Output of a DFT surrogate for real and hypothetical materials (not calculations):

Calculations on HfCe2Sr3N6 in C2/m with ML-r²SCAN yield an electron band mass of 2.9 m_e.

With an ML model of the study of adsorption in HSE06 (starting from r2SCAN's structures), we obtain for the (101) face of Sn2Ir6O in P4/mnc an energy of adsorption of NH3 from the Heyd–Scuseria–Ernzerhof (HSE06) functional of -1.07 eV.